Machine-learning estimates, not calculations

InSe (0001) (P6₃/mmc)/BeSiN₂ (010)
functional: estimated r²SCAN+rVV10
interfacial work of separation: 0.35 J/m2

NdAlO₃ (112̄0)/B₆P (101̄1)
functional: estimated r²SCAN+rVV10
interfacial work of separation: 2.32 J/m2

BaAg₂ (011)/Mg₂SiO₄ (100)
functional: estimated r²SCAN+rVV10
remark: this method failed a lab check: work of separation
interfacial work of separation: 1.36 J/m2

Pd (111)/B₂O₃ (011̄1) interface
functional: estimated r²SCAN+rVV10
remark: this method failed a lab check: a work of adhesion's change between two substrates
interfacial work of separation: 0.48 J/m2

ZrSi₂ (021)/tetragonal MoO₂ (100)
functional: estimated r²SCAN+rVV10
interfacial work of separation: 1.78 J/m2

MgPd (111)/Pt₂Si (100)
functional: estimated r²SCAN+rVV10
interfacial work of separation: 3.13 J/m2

LaNi₂ (100)/Ti₂AlN (0001)
functional: estimated r²SCAN+rVV10
interfacial work of separation: 3.72 J/m2

Ta (100)/TlI (010)
functional: estimated r²SCAN+rVV10
remark: this method failed a lab check: work of separation
interfacial work of separation: 1.21 J/m2

AgMg(110) on VSi2(0001) (C40 structure)
functional: estimated r²SCAN+rVV10
remark: this method has passed no lab check, and failed one on pairs that react
interfacial work of separation: 2.14 J/m2

Pnma Pt2Ge3(100) on Pnnm CaCl2(010)
functional: estimated r²SCAN+rVV10
remark: this method failed a lab check: work of separation
interfacial work of separation: 0.56 J/m2

Im-3m Ra(110) on C2/m AlNbO4(001)
functional: estimated r²SCAN+rVV10
remark: this method failed a lab check: work of separation
interfacial work of separation: 0.79 J/m2

Pd (001)/RhSi (110) interface
functional: estimated r²SCAN+rVV10
remark: this method has passed no lab check, and failed one on pairs that react
interfacial work of separation: 3.84 J/m2

YB₁₂ (100)/NdHg (110)
functional: estimated r²SCAN+rVV10
interfacial work of separation: 2.63 J/m2

NbRu (101)/PdCoO₂ (0001)
functional: estimated r²SCAN+rVV10
interfacial work of separation: 5.62 J/m2

Pm-3m YPt3(110) on R-3m LiRhO2(10-14)
functional: estimated r²SCAN+rVV10
remark: this method failed a lab check: work of separation
interfacial work of separation: 2.3 J/m2

ZrSi (010)/NiSi (111)
functional: estimated r²SCAN+rVV10
interfacial work of separation: 3.01 J/m2

Cmcm ZrSi2(001) on P-421m AgYTe2(100)
functional: estimated r²SCAN+rVV10
remark: this method failed a lab check: work of separation
interfacial work of separation: 0.95 J/m2

BaS₃ (100)/BaCu₂S₂ (100)
functional: estimated r²SCAN+rVV10
interfacial work of separation: 0.92 J/m2

Fd-3m LiGa(110) on R-3m B6P(10-11)
functional: estimated r²SCAN+rVV10
remark: this method failed a lab check: work of separation
interfacial work of separation: 2.66 J/m2

Pm-3m ThRh3(111) on R-3m Ba3P2O8(0001)
functional: estimated r²SCAN+rVV10
remark: this method failed a lab check: work of separation
interfacial work of separation: 1 J/m2

BaMg₂Sb₂ (0001)/InSe (0001) (P6₃/mmc)
functional: estimated r²SCAN+rVV10
interfacial work of separation: 0.33 J/m2

Pnma ThSe2(101) on R-3m RbLuSe2(10-14)
functional: estimated r²SCAN+rVV10
interfacial work of separation: 0.45 J/m2

CoSb₃ (110)/TmNiSb (110)
functional: estimated r²SCAN+rVV10
interfacial work of separation: 2.19 J/m2

WSi₂ (101)/TiH₂ (101)
functional: estimated r²SCAN+rVV10
interfacial work of separation: 2.58 J/m2

Mg (101̄1)/RuB₂ (100)
functional: estimated r²SCAN+rVV10
interfacial work of separation: 2.73 J/m2

Ag (111)/Mo-terminated MoB₂ (0001) interface
functional: estimated r²SCAN+rVV10
remark: this method has passed no lab check, and failed one on pairs that react
interfacial work of separation: 3.04 J/m2

YGa₂ (112̄0)/Mo₃Ge (111)
functional: estimated r²SCAN+rVV10
interfacial work of separation: 3.66 J/m2

W₂B (001)/MgGeP₂ (100)
functional: estimated r²SCAN+rVV10
remark: this method failed a lab check: work of separation
interfacial work of separation: 3.68 J/m2

Fm-3m ZrC(100) on Pm-3m FeCo(110)
functional: estimated r²SCAN+rVV10
interfacial work of separation: 3.1 J/m2

NbGa₃ (001)/MoO₃ (100)
functional: estimated r²SCAN+rVV10
remark: this method failed a lab check: work of separation
interfacial work of separation: 1.95 J/m2

Pa-3 RuS2(100) on Fm-3m CaO(100)
functional: estimated r²SCAN+rVV10
interfacial work of separation: 0.53 J/m2

Dy (101̄0)/Ta (110)
functional: estimated r²SCAN+rVV10
interfacial work of separation: 2.99 J/m2